A fitted model's guesses for possibly hypothetical materials.

[ML-r2SCAN] solid solution of carbon in rhodium at a temperature of 850 K: free energy of grain boundary segregation = -0.7 eV
[ML-r2SCAN] solid solution of rhodium in molybdenum at a temperature of 800 K: free energy of grain boundary segregation = -1.2 eV